Estimates for ideal, clean interfaces

- fcc Cu (100)/tetragonal TiGa3 (112) stack: ML-r2SCAN+rVV10 work of separation 2.94 J/m²
- rhombohedral NiS (11-20)/pyrite-type RuSe2 (100) stack: ML-r2SCAN+rVV10 (remark: this method failed a lab check: work of separation) work of separation 0.89 J/m²
- Pm-3n Nb3Pt(110) on Pnma BaCO3(101): ML-r2SCAN+rVV10 (remark: this method failed a lab check: work of separation) work of separation 1.11 J/m²
- cubic Laves phase YPt2 (100)/trigonal Sm2O2S (01-11) stack: ML-r2SCAN+rVV10 (remark: this method failed a lab check: work of separation) work of separation 1.54 J/m²
- orthorhombic YSi (111)/tetragonal Nb3Si2 (110) stack: ML-r2SCAN+rVV10 work of separation 3.16 J/m²
- B2 TbMg (100)/cubic TaIr3 (100) stack: ML-r2SCAN+rVV10 work of separation 4.86 J/m²
- Sn-terminated 211 MAX-structured Zr2SnC (0001) covered by Au (001): ML-r2SCAN+rVV10 (remark: this method has passed no lab check, and failed one on pairs that react) work of separation 2.35 J/m²
- orthorhombic ZrSi (010)/orthorhombic PtGe (001) stack: ML-r2SCAN+rVV10 work of separation 2.22 J/m²
- hexagonal TaS2 (0001)/AlB2-type YSi2 (10-10) stack: ML-r2SCAN+rVV10 work of separation 0.73 J/m²
- cubic TlBr (110)/rhombohedral IrF3 (01-12) stack: ML-r2SCAN+rVV10 work of separation 1.16 J/m²
- tetragonal WO3 (001)/orthorhombic Bi2GeO5 (110) stack: ML-r2SCAN+rVV10 work of separation 0.3 J/m²
- CsCl-type YbPd (110)/orthorhombic La2TiO5 (001) stack: ML-r2SCAN+rVV10 (remark: this method failed a lab check: work of separation) work of separation 1.5 J/m²
- NaCl-type NdTe (100)/cubic VN (100) stack: ML-r2SCAN+rVV10 work of separation 1.21 J/m²
- orthorhombic Ti9Se2 (010)/tetragonal TaTe4 (100) stack: ML-r2SCAN+rVV10 work of separation 1.48 J/m²
- cubic Fe4N (111)/orthorhombic BaCO3 (001) stack: ML-r2SCAN+rVV10 (remark: this method failed a lab check: work of separation) work of separation 0.52 J/m²
- rhombohedral HgIn (11-20)/rhombohedral Ca2AsI (10-14) stack: ML-r2SCAN+rVV10 (remark: this method failed a lab check: work of separation) work of separation 0.72 J/m²
- hexagonal MoN (10-10)/hexagonal TaS2 (0001) stack: ML-r2SCAN+rVV10 work of separation 1.33 J/m²
- α-Ti3SiC2 (0001)/cubic LaZn (100) stack: ML-r2SCAN+rVV10 work of separation 3.13 J/m²
- hexagonal ScB2 (10-11)/chalcopyrite-type CuPN2 (100) stack: ML-r2SCAN+rVV10 (remark: this method failed a lab check: work of separation) work of separation 2.88 J/m²
- tetragonal TaMoN (001)/cubic AlP (110) stack: ML-r2SCAN+rVV10 (remark: this method failed a lab check: work of separation) work of separation 0.98 J/m²
- rhombohedral Sb (01-15)/cubic K2Pt (110) stack: ML-r2SCAN+rVV10 (remark: this method failed a lab check: work of separation) work of separation 0.88 J/m²
- Pm-3m Ni3Ge(110) on Fd-3m C(111): ML-r2SCAN+rVV10 (remark: this method failed a lab check: work of separation) work of separation 4.86 J/m²
- δ-MoN-structured MoN (10−11) covered by Ru (0001): ML-r2SCAN+rVV10 (remark: this method has passed no lab check, and failed one on pairs that react) work of separation 4.05 J/m²
- hexagonal LaCu2 (10-11)/orthorhombic ZnGeN2 (100) stack: ML-r2SCAN+rVV10 (remark: this method failed a lab check: work of separation) work of separation 2.8 J/m²
- monoclinic CoGe (001)/fcc Co (111) stack: ML-r2SCAN+rVV10 work of separation 3.22 J/m²
- Cmc21 MoP2(010) on I41/amd Zr9S2(001): ML-r2SCAN+rVV10 work of separation 3.92 J/m²
- fcc Pd (110)/fcc Pt (100) stack: ML-r2SCAN+rVV10 work of separation 4.01 J/m²
- Fm-3m Ag(110) on Pnma Ca2Sn(001): ML-r2SCAN+rVV10 (remark: this method failed a lab check: work of separation) work of separation 1.52 J/m²
- Mg(0001) on OsB2(210) (ruthenium diboride structure): ML-r2SCAN+rVV10 (remark: this method has passed no lab check, and failed one on pairs that react) work of separation 2.43 J/m²
- GeO2 (101) (rutile type) covered by Sr (001): ML-r2SCAN+rVV10 (remark: this method failed a lab check: a work of adhesion's change between two substrates) work of separation 3.25 J/m²
- cubic Laves phase ZrW2 (111)/orthorhombic ScSi (010) stack: ML-r2SCAN+rVV10 work of separation 3.55 J/m²
- hexagonal Pd2Si (11-21)/monoclinic MoO2 (10-1) stack: ML-r2SCAN+rVV10 work of separation 1.6 J/m²